Estimated by a model fitted to DFT

surrogate HSE06 run on wurtzite GaN, nearest-neighbour configuration of substitutional Cu on the Ga site and Ge on the Ga sublattice finished: pair binding energy (Cu_Ga(-2) + Ge_Ga(+1) → Cu_Ga–Ge_Ga(-1)) = 0.95 eV
ML-predicted r2SCAN run on monoclinic ZrO2, Co(i) carrying total charge 0 finished: long-range migration barrier = 2.04 eV
surrogate r2SCAN run on SiC (space group F-43m), Y_Si-V_Si pair [-1], 3C finished: kinetic barrier to long-range diffusion = 4.44 eV
surrogate r2SCAN run on α-Al2O3, interstitial Re atom carrying total charge +1 finished: migration enthalpy = 3.52 eV
estimated HSE06 run on monoclinic HfO2, nearest-neighbor pair of a Be_Hf substitution and an As_Hf substitution finished: binding energy, neutral complex from neutral partners = 2.92 eV
estimated HSE06 run on silicon, Bi on Si's site next to interstitial Li finished: binding energy of the complex formed via Bi_Si(+1) + Li_i(+1) → Bi_Si–Li_i(+2) = -0.36 eV
estimated HSE06 run on β-Ga2O3 (space group C2/m), Ag on the Ga sublattice directly beside interstitial O finished: binding energy of the pair in charge state 0 = 1.18 eV
ML-estimated HSE06 run on zinc-blende ZnSe, W on Zn's site next to a vacancy of Zn (remark: shallow levels aren't counted) finished: thermodynamic 0/-1 level above the valence band = 1.79 eV